Surrogate-model predictions

Compound & Symmetry & Case & Theory & Result \\
\hline
La2O3 & P-3m1 & diffusing Lu interstitials with charge +3, hexagonal & ML-estimated r2SCAN & migration barrier 1.55 eV \\
Al2O3 & - & diffusing Au interstitials [+3], corundum & ML-r2SCAN & migration enthalpy 2.8 eV \\